Surrogate-model predictions

| Formula | Symmetry | System | Theory | Binding energy (positive if they attract) (Cu_Hf(-1) + Cr_i(+3) → Cu_Hf–Cr_i(+2)) [eV] |
|---|---|---|---|---|
| monoclinic hafnium oxide | P21/c | copper–chromium defect pair (Cu_{Hf}–Cr_{i}) | ML-estimated HSE06 | 2.53 |